Estimates, from a fitted model

Columns: ML-estimated enthalpy of formation [eV atom⁻¹]; ML-estimated atomic volume [Å³]
AsF2 | -1.85 16.52
ClH<sub>2</sub>KO | -1.50 16.40
HoP2 | -1.18 19.49
BiO<sub>8</sub>PSr<sub>4</sub> | -2.83 15.57
H<sub>2</sub>S<sub>5</sub>SiZn<sub>2</sub> | -0.76 18.95
Al<sub>5</sub>Sb<sub>2</sub> | -0.04 22.8
Ni<sub>3</sub>Zn | -0.17 11.46
Ca2ScF7 | -4.23 12.85
GeNF | -1.23 12.82
TiW2Ge | -0.30 15.28
AuW<sub>8</sub> | 0.11 15.96
tetragonal CsO<sub>3</sub> [I4/mcm, No. 140] | -0.68 21.4
Ru<sub>2</sub>Tm<sub>5</sub> | -0.41 24.0
O<sub>23</sub>P<sub>2</sub>Y<sub>6</sub>Zn<sub>9</sub> | -2.82 12.51
ClCsO<sub>2</sub> | -0.85 22.3
Co0.8Ni0.2As2.92 | -0.23 17.04
O<sub>8</sub>Re<sub>3</sub>Se | -1.48 13.12
Te<sub>0.24</sub>Se<sub>0.76</sub> | -0.01 27.8
Cs4Sb2PbCl12 | -1.60 33.6
monoclinic Li<sub>2</sub>TaTe<sub>3</sub> [C2/m, No. 12] | -0.80 23.9
Cu3Ga | -0.13 12.45
PtS<sub>0.1</sub>O<sub>1.9</sub> | -0.65 11.80
Ce<sub>2</sub>Mn<sub>0.92</sub>V<sub>0.08</sub>N<sub>3</sub> | -1.62 13.62
Bi<sub>2</sub>Ga<sub>6</sub>MgO<sub>13</sub> | -2.04 12.31
Mg3Ti | 0.01 20.9
Ca2TeO3 | -2.47 15.88
GeH<sub>2</sub> | 0.15 14.25
AgNaS | -0.70 20.1
Cs3GdAs2O8 [P21] | -2.30 19.39
MgCu(CO3)2 | -1.79 9.43
LaO<sub>2</sub> | -3.27 14.99
F<sub>3</sub>LiMg | -3.63 9.81